Crystal  Space group  System  Method  Remark  Ionization energy [eV]
SnBi2Se4  R-3m  (0001)-oriented surface  ML-r2SCAN+U+rVV10  -  5.90
ordered ZnSe0.75S0.25  R3m  (11-20)-oriented surface  ML-r²SCAN  -  6.06
ordered ScZn0.5Hg0.5GaS4  P21/m  (10-1)-oriented surface  ML-r2SCAN+rVV10  -  6.21
NiW2S4Cl2  P-3m1  (0001) surface  ML-r2SCAN+rVV10  -  5.56
AgRbSc2O4  P-6m2  (10-10) surface  ML-r2SCAN+rVV10  -  4.25
In5O6N  P63mc  (10-10)-oriented surface  ML-r2SCAN+rVV10  -  5.89
KDyAl4O8  P2/m  (10-1)-oriented surface  ML-r2SCAN+U  4f levels left out  5.75
SeS2 (selenium disulphide)  P41212  (100)-oriented surface  ML-r²SCAN  -  5.88
LiAlTe2  P2/m  (10-1) surface  ML-r2SCAN+rVV10  -  5.30
Ba2RuH6  Fm-3m  (110)-oriented surface  ML-r2SCAN+rVV10  -  3.63
RaB2O4  Aea2  (010) surface  ML-r2SCAN+rVV10  -  5.56
OsOBrCl  Imm2  (001)-oriented surface  ML-r²SCAN  -  6.08
Sr7CaNi8O16  C2/m  (110) surface  ML-r²SCAN  -  2.96
ZnGeAs2 (zinc germanium diarsenide)  I-42d  (110)-oriented surface  ML-r²SCAN  -  5.17
K2LiIrH6  P-3m1  (11-20)-oriented surface  ML-r²SCAN  -  4.71
Cu6Si3Se3Cl2F4  P-1  (11-4) surface  ML-r²SCAN  -  5.32